Output of a DFT surrogate for materials that may not exist (not simulated directly):

Ti₃N (#20) by ML-DFT-r2SCAN -> elastic constant (C13) 101 GPa